Estimates, from a fitted model

# ML-estimated dielectric constant; ML-estimated energy gap [eV]; ML-estimated bulk modulus B [GPa]; ML-estimated highest zone-center phonon frequency [cm⁻¹]; ML-estimated mean atomic volume [Å³/atom]
Gd₂CdO₄: 15.1, 4.08, 130, 589, 15.29
PbSn₀.₇₄Ti₀.₂₆O₃: 212, 3.41, 110, 768, 13.53
Ag2TeO4: 10.1, 2.08, 80, 731, 14.01
Sr₂SnTe₅: 17.3, 0.74, 28, 180, 33.9
GdSiTaO₆: 20.8, 5.04, 140, 1034, 12.36
Sb₄H₆C₃O₃: 6.9, 2.26, 14, 2829, 14.74
MnZn7Se8: 9.5, 2.77, 63, 246, 23.0
CoTeC: 19.4, 0.70, 90, 936, 15.91
Sr3Li2Al2B2O10: 9.5, 6.39, 90, 1244, 11.62
Li4Eu3Ti5Nb3O24: 39.6, 2.70, 140, 845, 11.30
B₅.₂Al₀.₈As: 9.0, 3.03, 140, 969, 10.22
Cr₂GaSbP₂: 21.6, 0.39, 90, 382, 17.24
Li₂TeReO₆: 10.4, 3.52, 41, 958, 12.67
Mn₀.₉B₀.₁Br₂: 6.5, 4.67, 19, 361, 27.8
FeCs₀.₀₄Sc₁.₉₆S₄: 13.0, 1.63, 79, 386, 20.9
LaSbO3: 18.5, 2.99, 75, 660, 16.17
Sr₄CoNbS₈: 13.8, 1.44, 54, 418, 23.3
Mg₄PrB₃O₁₀: 9.6, 6.15, 130, 1348, 10.37
ZnScF₅: 7.8, 8.44, 72, 606, 13.12
ZrHgNb₂Se₈ (P2/c): 30.1, 0.59, 43, 297, 23.8
Sn₃Br₈: 17.0, 3.15, 15, 198, 32.6
MgTiNb₂O₈: 24.9, 3.63, 160, 873, 11.31
Ca₄PrB₃Se₁₀: 12.0, 2.37, 40, 790, 24.5
Sm₂₆Te₁₀O₆₉: 16.8, 4.00, 150, 740, 13.72
BaTaS2N: 52, 1.30, 76, 694, 20.6
Rb0.99K0.01ReO4: 5.0, 4.55, 20, 986, 18.69
Bi₀.₁₂Y₀.₈₈VO₄: 13.1, 3.35, 130, 892, 13.52
Pb₂ZnTeO₆: 47.1, 3.11, 130, 727, 13.02
KSr₄Al₃O₉: 10.8, 5.79, 90, 824, 14.77
Eu₂CoSi₂O₇ (P-42₁m): 9.0, 2.80, 110, 935, 13.95
thallium tribromide (TlBr₃): 12.1, 2.18, 13, 220, 33.8
SrZnB₂O₅: 8.1, 4.77, 67, 1440, 11.65